{"compound": "MgFeIr2", "space_group": "P4/mmm", "method": "ML-DFT (r2SCAN)", "plasma frequency [eV]": 5.0}
{"compound": "Sr-La-Sn-Pd compound Sr9La3Sn28Pd8", "space_group": "Cmmm", "method": "ML-DFT (r2SCAN)", "plasma frequency [eV]": 2.8}
{"compound": "Sc-Al-In compound Sc9Al4In8", "space_group": "I4/mmm", "method": "ML-DFT (r2SCAN)", "plasma frequency [eV]": 2.3}
{"compound": "Y6Ge2PSe3", "space_group": "C2/m", "method": "ML-r2SCAN+rVV10", "plasma frequency [eV]": 3.2}
{"compound": "Y3ZrSi2Sn", "space_group": "Cm", "method": "ML-DFT (r2SCAN)", "plasma frequency [eV]": 2.1}
{"compound": "dihafnium silicide", "space_group": "P63/mmc", "method": "ML-DFT (r2SCAN)", "plasma frequency [eV]": 2.3}
{"compound": "La2Ni4PdSb3 (lanthanum nickel palladium antimonide)", "space_group": "P-4m2", "method": "ML-DFT (r2SCAN)", "plasma frequency [eV]": 3.3}
{"compound": "Cd-Mo-Pd compound CdMo3Pd2", "space_group": "P4/mmm", "method": "ML-r2SCAN+rVV10, from the Fermi surface", "mean plasma frequency [eV]": 5.0}
{"compound": "Mg-Cu-Ag-Sc compound Mg3Cu2AgSc3", "space_group": "P-62m", "method": "ML-DFT (r2SCAN)", "plasma frequency [eV]": 3.8}
{"compound": "ScPd5P (scandium palladium phosphide)", "space_group": "P4/mmm", "method": "ML-DFT (r2SCAN)", "plasma frequency [eV]": 3.1}
{"compound": "CuHgPCl", "space_group": "P-1", "method": "ML-r2SCAN+rVV10", "plasma frequency [eV]": 2.7}
{"compound": "YAg2Sn2", "space_group": "P4/nmm", "method": "ML-DFT (r2SCAN)", "plasma frequency [eV]": 4.2}
{"compound": "Ba-Nb-Al-Au compound Ba14Nb3Al35Au22", "space_group": "Ibam", "method": "ML-DFT (r2SCAN)", "plasma frequency [eV]": 2.1}
{"compound": "Y-Cu-Zn compound Y5Cu2Zn", "space_group": "I4/mcm", "method": "ML-DFT (r2SCAN)", "plasma frequency [eV]": 2.1}
{"compound": "Ba3Co2", "space_group": "P-43m", "method": "ML-DFT (r2SCAN)", "plasma frequency [eV]": 1.3}
{"compound": "Ni-Pt-Ga compound Ni5Pt6Ga", "space_group": "Immm", "method": "ML-DFT (r2SCAN)", "plasma frequency [eV]": 5.0}
{"compound": "Y4Zn2Sn8Pd3Pt3", "space_group": "P4/mmm", "method": "ML-DFT (r2SCAN)", "plasma frequency [eV]": 3.8}
{"compound": "Ni4BiAs12 (nickel bismuth arsenide)", "space_group": "Im-3", "method": "ML-DFT (r2SCAN)", "plasma frequency [eV]": 3.4}
{"compound": "Nb3S5", "space_group": "P42/n", "method": "ML-r2SCAN, from the Fermi surface", "mean plasma frequency [eV]": 1.7}
{"compound": "ZrAl3Co2Ge2", "space_group": "P-3m1", "method": "ML-DFT (r2SCAN)", "plasma frequency [eV]": 3.7}
{"compound": "Mn-Pd-Cr compound MnPdCr3", "space_group": "P21/m", "method": "ML-DFT (r2SCAN)", "plasma frequency [eV]": 2.3}
{"compound": "ordered In1.5Ga0.5SiPd9", "space_group": "P3", "method": "ML-DFT (r2SCAN)", "plasma frequency [eV]": 3.3}
{"compound": "Sr5RhAg", "space_group": "P21/m", "method": "ML-DFT (r2SCAN)", "plasma frequency [eV]": 1.9}
{"compound": "Mn-Al-Fe-Rh compound MnAl3FeRh3", "space_group": "C2", "method": "ML-DFT (r2SCAN)", "plasma frequency [eV]": 2.8}
{"compound": "Ti3Si (titanium silicide)", "space_group": "I-42m", "method": "ML-DFT (r2SCAN)", "plasma frequency [eV]": 1.5}
{"compound": "CaCu2Ge2 (calcium copper germanide)", "space_group": "P4bm", "method": "ML-DFT (r2SCAN)", "plasma frequency [eV]": 6.0}
{"compound": "BaFeGe (barium iron germanide)", "space_group": "P4/nmm", "method": "ML-r2SCAN+rVV10", "plasma frequency [eV]": 0.8}
{"compound": "Ti3V3P2 (titanium vanadium phosphide)", "space_group": "R32", "method": "ML-DFT (r2SCAN)", "plasma frequency [eV]": 2.7}
{"compound": "Dy2Fe12Al5", "space_group": "R3m", "method": "ML-DFT (r2SCAN)", "plasma frequency [eV]": 2.7}
{"compound": "W6RhSe2 (tungsten rhodium selenide)", "space_group": "P-62m", "method": "ML-DFT (r2SCAN)", "plasma frequency [eV]": 3.4}
{"compound": "Ga8Cu3Ag2P6Pd27", "space_group": "Pm", "method": "ML-DFT (r2SCAN)", "plasma frequency [eV]": 3.0}
{"compound": "Ti-Ni-Ru compound Ti2NiRu", "space_group": "P4/mmm", "method": "ML-DFT (r2SCAN)", "plasma frequency [eV]": 3.9}